Estimates, from a fitted model

For each compound: ML-estimated bulk modulus B [GPa]; ML-estimated Debye temperature θ_D [K]; ML-estimated fusion temperature [K]; ML-estimated formation enthalpy per atom [eV/atom]
Bi$_7$Mo$_3$ is 63 158 1012 0.13
Na$_{0.501}$Li$_{0.501}$Al$_{1.024}$Si$_{1.979}$O$_6$ is 131 765 1571 -3.15
Br$_5$CsSr$_2$ is 16.7 144 991 -2.38
Al$_{1.002}$Fe$_{0.003}$HS$_{0.04}$O$_{1.96}$ is 133 888 1320 -2.57
HoTe2 is 63 206 1666 -1.30
RbInGe2O6 is 78 387 1611 -2.00
AsMnSe$_3$ is 32.6 195 912 -0.42
CsF$_4$Yb is 41.8 241 1294 -3.87
Ca$_4$Nb$_2$O$_9$ is 128 528 2262 -3.27
CuPW is 188 320 1597 -0.25
ErSi$_2$ is 97 330 1668 -0.56
Ho$_2$S$_{0.9}$O$_{2.1}$ is 130 393 2467 -3.72
Al$_{0.8}$Co$_{5.372}$Ni$_{0.948}$W$_{0.88}$ is 213 454 1536 -0.12
Br$_6$Cs$_2$Re is 12.8 114 908 -1.27
Ba$_3$Cu$_4$N$_6$Si$_2$ is 94 360 1562 -0.76
TaMoLuTi is 119 212 1735 -0.05
K$_{1.6}$Cs$_{0.4}$Sn$_2$S$_5$ is 20.4 195 927 -0.91
B$_6$Br$_6$Er$_3$MoNi$_6$ is 70 261 1382 -0.84
Co$_2$In$_4$Tb$_5$ is 71 245 1306 -0.52
Al$_2$Ge$_3$Ni$_3$ is 135 361 1226 -0.40
Ge$_2$KNb$_2$Se$_6$ is 33.1 199 1101 -0.79
LuInFeCo is 106 273 1367 -0.27
Se$_3$Tb$_2$ is 75 239 1941 -2.11
Pm-3m Ni4As is 175 339 1282 -0.19